A fitted model's guesses for real and hypothetical materials (not first-principles results).

- rhombohedral Bi4Se3(0001)/tetragonal Sr3SiO5(101): ML-r2SCAN+rVV10 with HSE06 band edges (remark: this method failed a lab check) electron barrier 3.0 eV
- ScHoB4 in P6/mmm: ML-r2SCAN bulk modulus 186 GPa
- Ti3Mo on a ZrO2 substrate: ML-r2SCAN (remark: a learned potential made the glass) unrelaxed work of separation 4.2 J/m²
- La3P2Te in P-6: ML-r2SCAN+rVV10 plasma frequency 2.8 eV
- Mo8YB glass: ML-r2SCAN (remark: a learned potential made the glass) density 8.8 g/cm³
- 1L-α-In2Se3 (tetrahedral In down) on a Mg(0001) electrode: ML-r2SCAN+rVV10 with HSE06 band edges (remark: this method failed a lab check) electron barrier 0.1 eV
- GaLu on an Al2O3 substrate, with 4.5 O/nm² at the interface: ML-r2SCAN (remark: a learned potential made the glass) unrelaxed work of separation 3.3 J/m²
- SnMg2 in Pnma: ML-r2SCAN formation energy -0.2 eV per atom
- V2FeAg3O8 in C2/c: ML-r2SCAN+U and HSE06 electronic permittivity 4.9
- Au5Pt3Re2V in P63/mmc: ML-r2SCAN, from the Fermi surface mean plasma frequency 3.4 eV
- Sb(0001) on BaWO4(001) (scheelite structure): ML-r2SCAN+rVV10 with HSE06 band edges electron barrier 2.6 eV
- amorphous Sb80Sc20 oxide: ML-r2SCAN (remark: a learned potential made the glass) formation energy -2.1 eV/atom
- C13H6F5NO2 in P-1: ML-r2SCAN+rVV10 formation energy -0.5 eV per atom
- largely disordered Ba3Al on a SiO2 substrate: ML-r2SCAN (remark: a learned potential made the glass) unrelaxed work of separation 3.1 J/m²
- Y6PdZn2 in P-3m1: ML-r2SCAN plasma frequency 2.2 eV
- C34H30N4O12 in P-1, Cl in an interstitial position (Cl_i): an ML model of the study of a defect (r2SCAN, against HSE06's band edges, with one trapped carrier's self-interaction removed) (remark: further charges may be stable) defect's formation energy in mid-gap, under the growth that favours it 2.1 eV
- CeCuAl3 in I4mm: ML-r2SCAN phonon-limited resistivity at 300 K 21 μΩ cm
- P-B-O glass (cation ratio P:B = 68:32): ML-r2SCAN+rVV10 (remark: a learned potential made the glass) Young's modulus 51 GPa
- Al4(P2S6)3 in C2, Br on S's site: ML-r2SCAN+rVV10 with HSE06 band edges (remark: further charges may be stable) transition level above valence band (+1/0) 2.0 eV
- KIrS2 in P-3m1, interstitial H: an ML model of the study of a defect (r2SCAN, against HSE06's band edges) (remark: further charges may be stable) defect's formation energy in mid-gap, under the growth that favours it 2.1 eV
- YCu5 on SiGe(001): ML-r2SCAN with HSE06 band edges (remark: this method failed a lab check) electron barrier 0.4 eV
- Fd-3m CoAl2O4(111) on P3121 GeO2(10-10): ML-r2SCAN+rVV10 (remark: this method failed a lab check) work of separation 2.4 J/m²
- Zn4GaPt3Sr2 in P-4m2: ML-r2SCAN predicted band gap 0.0 eV
- C14H14BrNO4 in P21: ML-r2SCAN electron effective mass 9 electron masses
- Si0.862C0.138:H glass (42 at.% H, ρ = 1.835 g/cm³): ML-r2SCAN+rVV10 (remark: a learned potential made the glass) formation energy 0.1 eV/atom
- RhSr2O5 in Pnma, (210) facet, from the bulk band edges: ML-r2SCAN+U ionization energy 5.8 eV
- Sc2La2Sr3Ba3P8 in Pm: ML-r2SCAN and r2SCAN+rVV10 electronic permittivity 8
- V2ZrMnO6 in P1: ML-r2SCAN+U shear modulus 74 GPa
- Al0.5625In0.4375As/MgS on a (001) GaAs substrate: ML-HSE06 + spin-orbit coupling (remark: this method failed a lab check) hole barrier from the first layer into the second 2.5 eV
- Cd0.75Zn0.25S/Ge on a (001) Zn0.25Cd0.75S substrate: ML-HSE06 + spin-orbit coupling (remark: this method failed a lab check) hole barrier from the first layer into the second -1.9 eV
- In2MgGeN4 in P63: ML-HSE06 predicted band gap 2.1 eV
- Zr6Y2BN5 in Cmmm: ML-r2SCAN formation energy -1.5 eV per atom